Sb(0001)/TiO2-terminated SrTiO3(001) was studied in ML-r2SCAN+rVV10 (remark: this method failed a lab check), where its ideal work of separation equals 0.42 J m-2.
Within ML-r2SCAN+rVV10, In(101) on CoSi2(111) (fluorite structure) (remark: this method failed a lab check) is found to have an ideal work of separation of 1.81 J m-2.
Pt(001) on PtSi(111) (MnP structure) was studied in ML-r2SCAN+rVV10 (remark: this method failed a lab check), where its ideal work of separation equals 3.97 J m-2.
Cu(111) on ZrO2(111) (baddeleyite structure) was studied in ML-r2SCAN+rVV10 (remark: this method failed a lab check), where its ideal work of separation equals 0.95 J m-2.